Within ML-r²SCAN+U, monoclinic Cr3EuB4O12 in C2, no. 5 is found to have an electron effective mass m* of 18.4 m_e.
Within ML-r2SCAN, tetragonal LuYF6 in I-4m2, no. 119 is found to have an electron effective mass m* of 0.80 m_e.
SrV6SiO17 in P21 was studied in ML-r2SCAN, where its electron effective mass m* equals 10.6 m_e.
Within ML-r2SCAN, monoclinic LiErS2O8 in P2_1/m, no. 11 is found to have an electron effective mass m* of 3.1 m_e.
trigonal La2O2Se in P-3m1, no. 164 was studied in ML-r2SCAN, where its electron effective mass m* equals 0.82 m_e.
hexagonal Mn4Ge4O13 in P-62c, no. 190 was studied in ML-r²SCAN+U, where its electron effective mass m* equals 3.4 m_e.
orthorhombic SrB4Se7 in Pmn2_1, no. 31 was studied in ML-r2SCAN, where its electron effective mass m* equals 0.63 m_e.
Within ML-r²SCAN+rVV10, CdH3SI3 in Pm is found to have an electron effective mass m* of 0.42 m_e.
tetragonal Mg4OF6 in P4_2/nmc, no. 137 was studied in ML-r2SCAN, where its electron effective mass m* equals 0.52 m_e.
K8Ca2I9Br3 in Cm was studied in ML-r²SCAN+rVV10, where its electron effective mass m* equals 0.42 m_e.
Within ML-r²SCAN+rVV10, triclinic LaDy6Cl10 in P1, no. 1 is found to have an electron effective mass m* of 3.3 m_e.
monoclinic LiNa4Cl5 in C2/m, no. 12 was studied in ML-r2SCAN, where its electron effective mass m* equals 0.43 m_e.